Machine-learning estimates, not calculations

Crystal; Functional; Remark; Result
HfS2 (0001) grown on SnSe (010) (Cmcm); ML-estimated r2SCAN+rVV10; -; interface separation energy 0.4 J m-2
P63/mmc WS2(0001) on Pnma SrIn2O4(001); ML-estimated r2SCAN+rVV10; -; interface separation energy 0.47 J m-2
cubic La (110) grown on HfSiO4 (100); ML-estimated r2SCAN+rVV10; this method failed a lab check: work of separation; interface separation energy 1.16 J m-2
TaTe4 (100) grown on NiS (10-11); ML-estimated r2SCAN+rVV10; -; interface separation energy 0.52 J m-2
Pt2B (0001) grown on cubic C (110); ML-estimated r2SCAN+rVV10; this method failed a lab check: work of separation; interface separation energy 3.38 J m-2
MoSi2 (110) (molybdenum disilicide type) with an Al3Sc (111) overlayer; ML-estimated r2SCAN+rVV10; this method has passed no lab check, and failed one on pairs that react; work of interfacial separation per unit area 2.79 J m-2
P3121 IrGe4(0001) on Im-3m Ta(110); ML-estimated r2SCAN+rVV10; -; interface separation energy 3.92 J m-2
Mo2N (101) grown on ZnTe (110); ML-estimated r2SCAN+rVV10; this method failed a lab check: work of separation; interface separation energy 2.07 J m-2
P21/c MoO2(010) on Pm-3m Ni3Ge(110); ML-estimated r2SCAN+rVV10; -; interface separation energy 2.17 J m-2
Ge (110) grown on AlInN2 (100) [wurtzite (11-20)]; ML-estimated r2SCAN+rVV10; -; interface separation energy 2.06 J m-2
TiSi2 (001) (C54 structure) with a Nb (110) overlayer; ML-estimated r2SCAN+rVV10; this method has passed no lab check, and failed one on pairs that react; work of interfacial separation per unit area 4.27 J m-2
HfIr3 (110) grown on Nd2S3 (101); ML-estimated r2SCAN+rVV10; this method failed a lab check: work of separation; interface separation energy 2.33 J m-2